Calculated results with some random noise added

Within approximate HSE06, a barium atom occupying a hafnium site beside an aluminum atom occupying a hafnium site in m-HfO2 is found to have a binding energy (positive if they attract) (Fermi level at mid-gap) of 0.52 eV.